Machine-learning estimates, not calculations

Task: estimate the ML-estimated r2SCAN+rVV10 result for yttrium phosphate (110)/yttrium orthovanadate (110).
Answer: work of separation 1.4 J/m²

Task: estimate the ML-estimated r2SCAN+rVV10 result for YAg (100)/SrPd₂ (110).
Answer: work of separation 3.01 J/m²

Q: What does ML-estimated r2SCAN+rVV10 give for Pm-3m NdB6(111) on Pmn21 Cu2ZnSiS4(110) (remark: this method failed a lab check: work of separation)?
A: The work of separation is 0.7 J/m².

Q: What does ML-estimated r2SCAN+rVV10 give for Os(0001) on HfGeO4(112) (scheelite structure) (remark: this method failed a lab check: a work of adhesion's change between two substrates)?
A: The work of separation is 1.99 J/m².